Estimated by a model fitted to DFT

Task: estimate the estimated r2SCAN+rVV10 result for SiC(110) (F-43m) on a cubic SrN2O6(100) substrate.
Answer: work of separation 1.17 J m-2

Q: What does estimated r2SCAN+rVV10 give for I4/mcm Pt3Ge(101) on Pm-3m Pd3Sn(111)?
A: The work of separation is 3.22 J m-2.

Q: What does estimated r2SCAN+rVV10 give for Pm-3m TbHg(110) on Immm RbO(001) (remark: this method failed a lab check: work of separation)?
A: The work of separation is 0.4 J m-2.

Q: What does estimated r2SCAN+rVV10 give for monoclinic Ta6S(100) on a cubic Ti2C(110) substrate?
A: The work of separation is 3.8 J m-2.

Task: estimate the estimated r2SCAN+rVV10 result for OsB2(210) (ruthenium diboride structure) covered by Al(001) (remark: this method has passed no lab check, and failed one on pairs that react).
Answer: work of separation 2.74 J m-2

Task: estimate the estimated r2SCAN+rVV10 result for Fddd RuAl2(001) on Fddd Sc2Se3(001).
Answer: work of separation 1.14 J m-2

Task: estimate the estimated r2SCAN+rVV10 result for rhombohedral SrZrN2(10-14) on a trigonal CdAs2O6(10-10) substrate.
Answer: work of separation 1.68 J m-2

Q: What does estimated r2SCAN+rVV10 give for Os(0001) on W2B(101) (CuAl2 structure) (remark: this method has passed no lab check, and failed one on pairs that react)?
A: The work of separation is 5.68 J m-2.